Rough figures, taken from calculations and perturbed at random.

Note that the approximate r²SCAN with HSE06 band edges Schottky barrier to the conduction band for the YSn₃/AlN(0001) contact (remark: this method failed its lab check) is 2.54 eV.
In approximate r²SCAN with HSE06 band edges, the Schottky barrier to the conduction band associated with the Sc₃CoC₄/InAlP₂(001) contact (remark: this method failed its lab check) is about 0.60 eV.
Note on a TiRu(111) [Pm3̄m]/La₂TiO₅(001) [Pnma] stack (remark: this method failed a lab check: a barrier's change between two metals on one substrate): Schottky barrier to the conduction band with approximate r²SCAN+rVV10 with HSE06 band edges is 1.4 eV.
If approximate r²SCAN with HSE06 band edges is used for AuPb3 on β-Ga2O3(100) (remark: this method failed its lab check), the resulting Schottky barrier to the conduction band is 0.20 eV.
Going by approximate r²SCAN with HSE06 band edges, the Schottky barrier to the conduction band for the YGa₂/Ga₂AsP(001) contact (remark: this method failed its lab check) should be 1.05 eV.
The approximate r²SCAN+rVV10 with HSE06 band edges number for the Schottky barrier to the conduction band of Im-3m Mo(111) on Fdd2 Sr3As4(010) (remark: this method failed a lab check: a barrier's change between two metals on one substrate) is about 0.0 eV.
The approximate r²SCAN+rVV10 with HSE06 band edges functional places the Schottky barrier to the conduction band for Pm-3m NiAl(110) on Pm-3m CsCl(110) (remark: this method failed a lab check: a barrier's change between two metals on one substrate) at 3.27 eV.
Result for FeGe on InP(001) (remark: this method failed a lab check: a barrier's change between two contacts on one III–V crystal; this method failed a lab check: a barrier's change between two nitrides or other such compounds on Si or Ge), approximate r²SCAN with HSE06 band edges level, Schottky barrier to the conduction band: about 0.31 eV.
The approximate r²SCAN with HSE06 band edges Schottky barrier to the conduction band for the Ir/GaP(001) contact (remark: this method failed a lab check: a barrier's change between two contacts on one III–V crystal; this method failed a lab check: a barrier's change between two nitrides or other such compounds on Si or Ge) is 0.98 eV.
Next is Ni3Si on Si(001) (remark: this method failed its lab check), where approximate r²SCAN with HSE06 band edges puts the Schottky barrier to the conduction band at about 0.4 eV.
Density functional theory with approximate r²SCAN+rVV10 with HSE06 band edges puts the Schottky barrier to the conduction band for a Ti₅Si₃(101̄0) [P6₃/mcm]/InP(110) [F4̄3m] stack (remark: this method failed a lab check: a barrier's change between two metals on one substrate) at about 0.07 eV.
Note that the approximate r²SCAN+rVV10 with HSE06 band edges Schottky barrier to the conduction band for a PdGa(100) [P2₁3]/In₂Si₂O₇(010) [C2/m] stack (remark: this method failed a lab check: a barrier's change between two metals on one substrate) is 1.10 eV.
Approximate r²SCAN+rVV10 with HSE06 band edges Schottky barrier to the conduction band for a ThN(110) [Fm3̄m]/Cu₂O(110) [Pn3̄m] stack (remark: this method failed a lab check: a barrier's change between two metals on one substrate): about 1.2 eV.
The approximate r²SCAN with HSE06 band edges data give the Schottky barrier to the conduction band for HfW2 on H-terminated diamond(001) (remark: this method failed its lab check) as 4.82 eV.
